Surrogate-model predictions

According to ML-predicted r2SCAN+rVV10, SrCN<sub>2</sub>(01-12) on Bi<sub>2</sub>SiO<sub>5</sub>(110) has an interfacial work of separation of 1.2 J/m².
At the ML-predicted r2SCAN+rVV10 level, P63/mmc Be(10-10) on P63/mmc Zr2InN(0001) shows an interfacial work of separation of 4 J/m².